I4/mmm Ca2ZnN2(001) on P2/c InNbO4(11-1); ML-r²SCAN+rVV10 with HSE06 band edges; conduction band offset Ec(Ca2ZnN2) − Ec(InNbO4) 0.02 eV
cubic Cs2PtCl6(110)/monoclinic ZrO2(110) junction; ML-r²SCAN+rVV10 with HSE06 band edges; conduction band offset Ec(Cs2PtCl6) − Ec(ZrO2) -3.13 eV